compound, symmetry, system, method, remark, result
Mg3ZnO4, Cm, "Na on O's site, in the growth that favours it most", ML-r²SCAN with HSE06 band edges, further charges may be stable, defect formation enthalpy with the Fermi energy at midgap 2.4 eV
Fm3̄m CaF₂(110)/F4̄3m AlP(111)A interface, -, -, ML-r²SCAN+rVV10, this method failed a lab check, ideal work of separation (W_sep) 1.3 J/m^2
Bi1 Pt1 Sr2, R3m, (0001)-oriented surface, ML-RPBE, -, adsorption energy of atomic nitrogen at the GGA-RPBE level 0.5 eV
In1 S3 Si1, C2/m, phosphorus atom occupying a sulfur lattice site, ML-r²SCAN+rVV10 with HSE06 band edges, further charges may be stable, trap level E_t − E_v (0/+) 0.6 eV
C3 Cr1 Ho3, Cmcm, (001)-oriented surface, ML-PBEsol, -, γ_surf 1.4 J/m^2
Ia3̄ Lu₂O₃(100)/C2/c SnNb₂O₆(100) junction, -, -, ML-r²SCAN+rVV10 with HSE06 band edges, -, VBM of Lu₂O₃ relative to SnNb₂O₆ -1.7 eV
Dy2 Ge1 O6 Pd1, Imma, "vacancy on the dysprosium sublattice, at the allowed chemical potentials that minimize its formation energy", ML-r²SCAN with HSE06 band edges, further charges may be stable, defect formation enthalpy with the Fermi energy at midgap 1.7 eV
amorphous Ga94Cu6 oxynitride with 65% N, -, -, ML-r²SCAN with HSE06's shift, a learned potential made the glass; this method failed a lab check, estimated Tauc-plot optical bandgap 2.5 eV
Ir2 Ru7 Sr1 Y35 Zn28, P4/mmm, -, ML-r²SCAN, -, estimated energy band gap 0.0 eV
amorphous Si25Te39Se36, -, -, ML-r²SCAN+D3, a learned potential made the glass, formation energy E_f -0.2 eV atom⁻¹
Ba2 F5 Tl1, R3m, (112̄0)-oriented surface, ML-r²SCAN+rVV10, -, γ_surf 0.4 J/m^2
Ga1 La1 Zn1, P6₃/mmc, (101̄1)-oriented surface, ML-r²SCAN, -, E_vac − E_F 3.0 eV
Co3 Zr7, P6₃mc, "neutral vacancy on the cobalt sublattice, μ_Co at the Co-rich limit", ML-r²SCAN, -, energy of formation 1.3 eV
Pt2 Sr1 Tb1, Pnma, "neutral vacancy on the platinum sublattice, μ_Pt at the Pt-rich limit", ML-r²SCAN, -, energy of formation 2.0 eV
Ba2 Bi3 In1 O12 W1, P1̄, -, "ML-r²SCAN, over all directions", -, CBM effective mass 1.0 mₑ
monolayer SnS on Mo(110), -, -, ML-r²SCAN+rVV10 with HSE06 band edges, this method failed a lab check, barrier height Φ_Bn 0.9 eV